Surrogate-model predictions for possibly hypothetical materials (not simulated directly)

We ran ML-r2SCAN and r2SCAN+rVV10 on BiGeSe2I (#12) and found that its high-frequency dielectric constant ε∞ is 13. We ran ML-r²SCAN on Ba2Sr(PO4)2 (#166) and found that its r2SCAN electronic dielectric constant is 3.1. We ran ML-HSE06, on the structure from r2SCAN+U on InNb4Na3O16 (Pmm2) and found that its high-frequency dielectric constant ε∞ is 3.8. When Ti2V8O15 (#15) is calculated with ML-r²SCAN, the high-frequency dielectric constant ε∞ is 10. We ran ML-r²SCAN on yttrium cyanamide (#12) and found that its high-frequency dielectric constant ε∞ is 4.3. When Mg2Al2O5 (#8) is calculated with ML-r²SCAN, the r2SCAN electronic dielectric constant is 2.9. We ran ML-r2SCANh on BeSnAs2 (#122) and found that its high-frequency dielectric constant ε∞ is 11. We ran ML-r2SCAN0 on carobbiite (potassium fluoride) and found that its high-frequency dielectric constant ε∞ is 1.9. We ran ML-r2SCAN and r2SCAN+rVV10 on Sr2OTe (#129) and found that its high-frequency dielectric constant ε∞ is 4.8. We ran ML-r²SCAN on thallium gallium selenide (#15) and found that its high-frequency dielectric constant ε∞ is 7.7. When LaBi3O6 (#2) is calculated with ML-HSE, the high-frequency dielectric constant ε∞ is 4.7. We ran ML-r²SCAN on NaCaTiTaO6 (#4) and found that its r2SCAN electronic dielectric constant is 5.0.